According to ML-HSE06+SOC, Zn0.5625Cd0.4375Se/Al0.375Ga0.625As0.4375Sb0.5625 on InP(001) (remark: this method failed a lab check) has a hole barrier from Zn₀.₅₆₂₅Cd₀.₄₃₇₅Se into Al₀.₃₇₅Ga₀.₆₂₅As₀.₄₃₇₅Sb₀.₅₆₂₅ of -1.19 eV.

At the ML-r2SCAN+rVV10 level, the orthorhombic SnCuLiTe₂(101) surface (space group Pnma, orthorhombic) shows a VBM depth below vacuum of 4.09 eV.

According to ML-r2SCAN+rVV10, tetragonal MgSiAs₂ (space group I4̄2d, tetragonal) has an isotope-pure κph at T = 300 K, averaged over directions (BTE, r2SCAN) of 20.4 W m⁻¹ K⁻¹.

According to ML-DFT (r2SCAN), Cu₆₇Ta₃₃ metallic glass (remark: a learned potential made the glass; the modulus is about 15% above a fully relaxed glass's) has an E of 116 GPa.

At the ML-DFT (r2SCAN) level, cubic SnRhTcHf (space group F4̄3m, cubic) shows a bulk modulus of 209 GPa.

At the ML-r2SCAN+U level, SbNbO5 (space group Pbcm) shows a predicted electronic band gap of 2.71 eV.

At the ML-r2SCAN+rVV10 level, tetragonal Cd₂MnMgS₄ (space group I4̄2m, tetragonal) shows a formation energy per atom of -1.07 eV/atom.

At the ML-r2SCAN with HSE06's shift level, a-As₃₅Ge₃₉In₉Se₁₇ (remark: a learned potential made the glass; this method failed a lab check) shows a predicted Tauc band gap of 0.48 eV.

According to ML-r2SCAN+U+rVV10, triclinic Zn₅Li₂Si₄O₁₄ (space group P1̄, triclinic) has a shear elastic modulus of 36.2 GPa.

According to ML-r2SCAN+rVV10, MoW3S4O20 (space group Cc) has a formation energy per atom of -1.76 eV/atom.

According to ML-r2SCAN+rVV10 with HSE06 band edges, 1L-GaSe contacted by NbS₂ (remark: this method failed a lab check) has a Schottky barrier Φn of 2.46 eV.

According to ML-DFT (r2SCAN), the (001) surface of CsTaS5 (space group P21/c) has a γ_surf of 0.11 J/m^2.

At the ML-hybrid DFT (HSE06) level, monoclinic Rb₂B₆O₉F₂ (space group Cc, monoclinic) shows a high-frequency dielectric constant of 2.19.

According to ML-r2SCAN+U, orthorhombic MnMg₂GeO₅ (space group Ima2, orthorhombic) (remark: without LO-TO splitting) has a highest-frequency Γ mode without LO–TO splitting of 771 cm^-1.

According to ML-DFT (r2SCAN), the tetragonal PdRhNi₂(110) surface (space group P4/mmm, tetragonal) has a γ_surf of 2.02 J/m^2.

According to ML-r2SCAN+D4, Zn(OH)2 (space group P-3m1) (remark: without LO-TO splitting) has a highest-frequency Γ mode without LO–TO splitting of 3775 cm^-1.

According to ML-r2SCAN+U and HSE06, Ca6Co3RhO12 (space group R-3) has a high-frequency dielectric constant of 5.01.

According to ML-DFT (r2SCAN), orthorhombic NiCo₂Ba₃O₈ (space group Cmcm, orthorhombic) has a low-frequency dielectric constant of 19.2.

According to ML-DFT (r2SCAN), a single nickel impurity atom in bcc W has a ΔH_sol (elemental solute reference) of 1.28 eV.

According to ML-r2SCAN+rVV10 with HSE06 band edges, cubic LaRh₂(100) on top of orthorhombic ZnSb(001) (remark: this method failed a lab check) has a Schottky barrier Φn of 0.55 eV.

At the ML-r2SCAN+U level, Ba3Fe2IrO9 (space group P-3m1) shows a predicted electronic band gap of 0.65 eV.

According to ML-DFT (r2SCAN), orthorhombic Pd₅Ni (space group Cmmm, orthorhombic) (remark: without LO-TO splitting) has a highest-frequency Γ mode without LO–TO splitting of 221 cm^-1.

According to ML-hybrid DFT (HSE06), monoclinic O₄H₁₈B₁₀N₂ (space group C2/c, monoclinic) has a predicted electronic band gap of 6.74 eV.

At the ML-hybrid DFT (HSE06) level, the orthorhombic Bi₂OSe₂(010) surface (space group Cmc2₁, orthorhombic) (from the bulk band edges) shows a VBM depth below vacuum of 5.51 eV.